Approximate values from a learned model for possibly hypothetical materials

NiSn3O4 (P-62c), (10-12) surface / an ML model of the study of adsorption in HSE06+D4 (starting from r2SCAN's structures) / H* adsorption energy ΔE_ads (hybrid DFT, HSE06+D4): -0.39 eV
Y2Ni3Si6 (P-3m1), (0001) surface / ML-RPBE / CO adsorption energy using the revised PBE functional of Hammer, Hansen and Nørskov: -0.85 eV